Li2C2O4·6H2O [P-1] by ML-r2SCAN+D4 (remark: without LO-TO splitting) => highest optical phonon frequency at Γ 3665 cm^-1
NaBa8Cu3(AsO4)7(SO4) [P1] by ML-r2SCAN+U => compression modulus 53 GPa
LAO(10-11) slab [P6_3/mmc] by ML-DFT-r2SCAN => ionization potential 5.13 eV
caesium hydrogen selenate [Cmm2] by ML-DFT-HSE06 => predicted band gap 5.99 eV
Zn3W on top of amorphous HfO2 by ML-DFT-r2SCAN (remark: a learned potential made the glass; this method failed a lab check) => WF_eff 3.80 eV
AgGe(211) slab [Pm-3m] by ML-DFT-r2SCAN => workfunction 4.48 eV
ruthenium metal [P6_3/mmc], dilute solid solution of arsenic by ML-DFT-r2SCAN => dissolution energy from the elemental solute 0.75 eV
Th2O3Te [P4/nmm], (001) surface by ML-r2SCAN+rVV10 => γ_surf 0.30 J/m²
sodium aluminum hydride(110) slab [P2/c] by ML-DFT-r2SCAN => γ_surf 0.32 J/m²
W2B on Ge(111) by ML-DFT-r2SCAN => interface energy per unit area 1.92 J/m²
O11RhRuSb2Sn3 [P-1] by ML-r2SCAN+U => valence-band hole effective mass 2.14 mₑ
Th4N [Cmce] by ML-DFT-r2SCAN => average linear thermal expansion coefficient at 300 K 8.8 ppm/K